Rough figures, taken from calculations and perturbed at random.

At the approximate DFT-r2SCAN level, the ΔE for impurity transfer (bulk Si → bulk Si0.5Ge0.5) for Si0.5Ge0.5 on (111) Si with Se substitution for either Ge or Si at the interface (2D concentration of 1.95×10¹⁴ atoms per cm²) (remark: the alloy is an ordered stand-in) is 0.07 eV.
The approximate DFT-r2SCAN 3D migration energy barrier E_m for Co_i migration in gallium phosphide GaP (q=0, unpaired electrons: 1) (remark: The search reached its limit of time before it had tried every likely hop, so a lower path is likelier than usual) is 0.30 eV.
For the 3D migration energy barrier E_m of C_i migration in aluminum nitride AlN (q=-2) (remark: In r2SCAN a form with the displaced host atom further from the guest, or the host further rearranged, lies up to 0.1 eV below the lowest compact form), approximate DFT-r2SCAN yields about 1.19 eV.
System: monolayer WSSe (Se side down) on a TiSe2 electrode; functional: approximate r²SCAN+rVV10; unrelaxed work of separation W_sep: 0.43 J/m².
The band offset CBM(InAs0.25Sb0.75) − CBM(In0.625Ga0.375As0.0625Sb0.9375) for the In0.625Ga0.375As0.0625Sb0.9375–InAs1−xSbx (x = 0.75) heterointerface on a (001) InAs0.25Sb0.75 substrate (remark: a layer has next to no gap), according to approximate HSE06 + spin-orbit coupling, is about -0.39 eV.
The migration barrier ΔE_m in all three dimensions (upper limit) for Co_i migration in β-Ga2O3 (q=+3) (remark: r2SCAN's barrier changed by -0.31 eV from the smaller supercell to the larger, so it may not be converged in the cell's size; At the highest saddle the closed shell isn't the lowest electronic state; If the spin changes on the way, to 4 unpaired electrons, the barrier in r2SCAN in the smaller cell could be as low as 1.05 eV; In r2SCAN, in the smaller cell, this record's own spin lies at only 0.96 eV at the highest saddle of the path with 4 unpaired electrons; If the spin changes on the way, to 2 unpaired electrons, the barrier in r2SCAN could be as low as 0.83 eV; If the spin changes on the way, to 2 unpaired electrons, the barrier in HSE06 could be as low as 0.78 eV; In r2SCAN, in the smaller cell, this record's own spin lies at only 0.80 eV at the highest saddle of the path with 2 unpaired electrons), according to approximate DFT-r2SCAN, is about 2.32 eV.
The value we adopt for the approximate DFT-HSE06 pair binding energy (neutral pair from neutral constituents, energy released on pairing) of the complex formed by a Zn atom occupying a Ga lattice site and a Zn atom occupying a Ga lattice site in monoclinic Ga2O3 is 1.02 eV.
Based on approximate DFT-HSE06, the 3D migration energy barrier E_m for N_i migration in corundum Al2O3 (q=+3) (remark: r2SCAN's barrier changed by +0.36 eV from the smaller supercell to the larger, so it may not be converged in the cell's size) is estimated at about 3.65 eV.
Approximate r²SCAN+rVV10 with HSE06 band edges puts the band offset VBM(WSSe) − VBM(PtTeSe) for a PtTeSe/WSSe van der Waals heterostructure (remark: this method failed a lab check: barrier for holes) at 0.24 eV.
The approximate DFT-r2SCAN number for the energy on the Ga site in the fifth atomic layer of GaN relative to the main interface site of Cd substituting for Ga or In at the In0.25Ga0.75N/GaN(0001) interface (2D concentration of 2.85×10¹⁴ atoms per cm²) (remark: a nearly equal site gives another shift) is about 0.15 eV.
In this work, the Schottky barrier height for holes for V2AlC(0001) on top of Ar(100) (remark: this method failed a lab check: a barrier's change between two metals on one substrate) at the approximate r²SCAN+rVV10 with HSE06 band edges level is about 6.92 eV.
At the approximate DFT-HSE06 level, the metastable (-1/0) thermodynamic transition level below the conduction band edge for Ge on Si's site next to interstitial H in 4H-SiC (P63mc) is about 1.7 eV.
Based on approximate DFT-r2SCAN, the (-2/-1) thermodynamic transition level above the valence band edge for the complex formed by a native C interstitial and Ge at a substitutional site in C (Fd-3m, #227) (remark: Ge_C–C_i(-2) may not be converged) is estimated at about 4.5 eV.
The (-1/0) thermodynamic transition level above the valence band edge obtained with approximate DFT-r2SCAN for Li on Mg's site next to Na on Mg's site in MgO (Fm-3m) is 0.1 eV.
In approximate DFT-HSE06, the (-2/0) thermodynamic transition level above the valence band edge associated with the complex formed by H in an interstitial position and H in an interstitial position in aluminum nitride AlN is about 4.4 eV.
For the highest saddle-point energy for solute jumps for migration of the N_O–V_O pair in rutile SnO2 (q=+1), the approximate DFT-r2SCAN value is about 2.16 eV.
